Crystal & Space group & Method & Remark & Highest-frequency Γ mode without LO–TO splitting [cm⁻¹] \\
\hline
CaCdO6S2Sc4 & #15 & ML-r²SCAN & without LO-TO splitting & 634 \\
Ca2F14NaNdTl2 & #97 & ML-r²SCAN & without LO-TO splitting & 478 \\
O8P2W & #146 & ML-r²SCAN & without LO-TO splitting & 1326 \\
Ni3CaB8O16 & P2 & ML-r²SCAN & without LO-TO splitting & 1326 \\
AgAs3Cs2O9 & #148 & ML-r²SCAN & without LO-TO splitting & 916 \\
Be2FN3Ni3 & #11 & ML-HSE06 & without LO-TO splitting & 1032 \\
ClF2Pr & #31 & ML-r2SCAN+rVV10 & without LO-TO splitting & 414 \\
Fe4Li9Na8O16 & #1 & ML-r2SCAN+U & without LO-TO splitting & 738 \\
CuNbO8S2 & #141 & ML-r²SCAN & without LO-TO splitting & 1230 \\
BaCa2O8P2 & #166 & ML-HSE06 & without LO-TO splitting & 1090 \\
MnO5Sr3 & #15 & ML-r2SCAN+U & without LO-TO splitting & 682 \\
La3Lu5O12 & #230 & ML-r²SCAN & without LO-TO splitting & 662 \\
ScAgW2O8 & C2/m & ML-HSE06 & without LO-TO splitting & 962 \\
AlLa2Se5 & #8 & ML-r2SCAN+rVV10 & without LO-TO splitting & 384 \\
Ca3Ga2S3O15 & R-3c & ML-r2SCANh & without LO-TO splitting & 1197 \\
HfK3NbO12Si3 & #2 & ML-HSE06 & without LO-TO splitting & 1125 \\
Al4Ba3O9 & #152 & ML-r²SCAN & without LO-TO splitting & 873 \\
(H3O)2TiF6 & P41212 & ML-r2SCAN+rVV10 & without LO-TO splitting & 3536 \\
AlGaGdLuO6 & #4 & ML-HSE06 & without LO-TO splitting & 725 \\
MnNiTe2 & #58 & ML-r²SCAN & without LO-TO splitting & 210 \\
HoY3Ti4O14 & C2/c & ML-r²SCAN & without LO-TO splitting & 792 \\
SrMnGeO5 & P212121 & ML-r2SCAN+U & without LO-TO splitting & 839 \\
MoSeTe & #160 & ML-r2SCAN+rVV10 & without LO-TO splitting & 331 \\
Rb2Ca(SO4)2·6H2O & #14 & ML-r2SCAN+U & without LO-TO splitting & 3619 \\